# Estimates from a network trained on simulations for real and hypothetical materials

Compound; Space group; Functional; Remark; Minimum lattice thermal conductivity [W m-1 K-1]
Ba2VO(AsO4)2; Cc; ML-r2SCAN+U; -; 0.9
zirconium tin phosphide Zr4SnP3; P63/mmc, #194; ML-DFT (r2SCAN); probably metallic, and in good metals electrons carry most of the heat; 1.0
AlY2Sb2AsSe; P-42m, #111; ML-r2SCAN+rVV10; probably metallic, and in good metals electrons carry most of the heat; 0.65
strontium rhodium copper germanide Sr2Rh4CuGe3; P-4m2, #115; ML-DFT (r2SCAN); probably metallic, and in good metals electrons carry most of the heat; 0.76
Ba-In-Al-Ga compound BaInAlGa2; I-4m2, #119; ML-DFT (r2SCAN); probably metallic, and in good metals electrons carry most of the heat; 0.61
barium nickel molybdenum arsenide Ba2Ni3MoAs4; P1, #1; ML-r2SCAN+rVV10; probably metallic, and in good metals electrons carry most of the heat; 0.66
Ag3Zn3Mg2Ac3As; C2/m, #12; ML-DFT (r2SCAN); probably metallic, and in good metals electrons carry most of the heat; 0.46
BaScZn; Cmcm; ML-r2SCAN+rVV10; probably metallic, and in good metals electrons carry most of the heat; 0.36
zinc cadmium copper oxide Zn3CdCu4O6; P63, #173; ML-DFT (r2SCAN); -; 0.9
scandium cobalt germanide Sc4Co7Ge6; Im-3m, #229; ML-DFT (r2SCAN); probably metallic, and in good metals electrons carry most of the heat; 1.3
calcium zinc sulfide Ca4ZnS5; Immm, #71; ML-DFT (r2SCAN); -; 1.0
NaTaO2; C2/m; ML-r2SCAN+U; -; 1.3